Q: What does ML-r2SCAN give for CaRh<sub>3</sub>Bi<sub>2</sub> (P-6, No. 174)?
A: The bulk modulus (K) is 99 GPa.

Task: estimate the ML-r2SCAN result for AuAl<sub>5</sub>Si<sub>4</sub> (Pm, No. 6).
Answer: solar-weighted absorptance of an optically thick sample 46 %

Task: estimate the ML-r2SCAN+rVV10 result for Ba<sub>14</sub>Ca<sub>2</sub>Mg<sub>7</sub>SnAs<sub>16</sub> (P-1, No. 2) (300 K).
Answer: median heat-carrier MFP 32 nm

Task: estimate the ML-r2SCAN+U result for Bi2MnSn3O8 (P-1).
Answer: magnetic polarization J 0.00 T

Task: estimate the ML-HSE06 result for YPaN2S (I4mm).
Answer: estimated smallest same-k valence-to-conduction gap with SOC 2.7 eV

Task: estimate the ML-r2SCAN result for YTcCoSi<sub>2</sub> (I-4m2, No. 119).
Answer: spin polarization of the current 10 %

Task: estimate the ML-r2SCAN+rVV10 result for C<sub>14</sub>H<sub>18</sub>CdO<sub>12</sub>Ti<sub>2</sub> (P-1, No. 2).
Answer: bulk modulus (K) 19 GPa

Task: estimate the ML-r2SCAN result for YPdZn<sub>2</sub> (Pmmm, No. 47).
Answer: ε<sub>2</sub> at 1 eV excluding the intraband (Drude) term 34